These calculated values have been blurred a little, so none is exact

B4 ZnO, complex of sulfur in place of one oxygen atom and substitutional silicon on the zinc sublattice
functional: approximate HSE06
binding energy of the +2 complex: -1.16 eV

alpha-Al2O3 (space group R-3c), nearest-neighbor pair of a H atom at an interstitial site and Ca in place of one Al atom
functional: approximate HSE06
binding energy (positive if they attract) (Ca_Al(0) + H_i(+1) → Ca_Al–H_i(+1)): 0.5 eV

HfZrO4 (space group Pc), C occupying one O site adjacent to substitutional Al on the Zr site, an ordered alloy
functional: approximate HSE06
remark: the host may rearrange around Al_Zr–C_O(+5); Al_Zr–C_O(+5) may not be converged
charge transition level (+5/+3) below the conduction band minimum: 2.57 eV

wurtzite GaN, nearest-neighbor pair of Mg in place of one Ga atom and substitutional Li on the Ga sublattice
functional: approximate HSE06
remark: the host may rearrange around Li_Ga–Mg_Ga(0)
depth of the 0/-1 level below the CBM: 1.93 eV

Ga2O3 (space group C2/m), +3 state of interstitial Al, β-phase
functional: approximate r2SCAN
migration energy (along [0 0 1]): 0.86 eV

wurtzite AlN, substitutional calcium on the aluminum sublattice paired with yttrium at an aluminum site
functional: approximate HSE06
transition level above valence band (0/-1): 1.26 eV

silicon, interstitial Cl
functional: approximate HSE06
transition level above valence band (+1/0): 0.69 eV

polar orthorhombic HfO2, substitutional C on the O sublattice
functional: approximate HSE06
remark: the host may rearrange around C_O(+6); C_O(+6) may not be converged; the host may rearrange around C_O(+4)
position of the +6/+4 level above the VBM: 2.45 eV

InGaAs2 (space group P-4m2), Mo interstitial [+2], ordered zinc-blende, unpaired electrons: 2
functional: approximate r2SCAN
remark: The search reached its limit of time before it had tried every likely hop, so a lower path is likelier than usual; If the spin changes on the way, to 4 unpaired electrons, the barrier in r2SCAN could be as low as 0.62 eV; If the spin changes on the way, to 4 unpaired electrons, the barrier in HSE06 could be as low as 0.62 eV
migration enthalpy (within the (0 0 1) plane): 0.92 eV

hafnon, HfSiO4, substitutional F on the O sublattice
functional: approximate HSE06
remark: the host may rearrange around F_O(-1)
+1/-1 ionization level above the VBM: 5.35 eV

hexagonal La2O3, N_O substitutional defect immediately neighbouring substitutional Zr on the La site
functional: approximate HSE06
remark: the host may rearrange around N_O–Zr_La(+6); N_O–Zr_La(+6) may not be converged; the host may rearrange around N_O(+5); N_O(+5) may not be converged
fixed-charge binding energy for N_O(+5) + Zr_La(+1) → N_O–Zr_La(+6): 0.58 eV

bixbyite Y2O3, substitutional Ge on the Y sublattice next to a Si atom occupying an Y site
functional: approximate HSE06
binding energy for E_F pinned at mid-gap: 0.21 eV

alpha-quartz SiO2 (space group P3221), nearest-neighbour configuration of C occupying one O site and an interstitial Na atom
functional: approximate HSE06
remark: C_O–Na_i(+2) may not be converged
binding energy for C_O(+1) + Na_i(+1) → C_O–Na_i(+2): 0.11 eV

diamond, Si on C's site next to interstitial C
functional: approximate HSE06
binding energy at E_F = mid-gap: 1.28 eV

4H-SiC (space group P63mc), Ge on Si's site next to vanadium (V, which isn't a vacancy) on Si's site
functional: approximate DFT-HSE06
transition level above valence band (0/-1): 2.28 eV

zinc-blende InP, substitutional Cd on the In sublattice paired with a V_In vacancy
functional: approximate HSE06
remark: Cd_In–v_In(0) can rearrange into a lower defect; the host may rearrange around Cd_In–v_In(0); Cd_In–v_In can rearrange into a lower defect
0/-3 level, VBM-referenced: 0.97 eV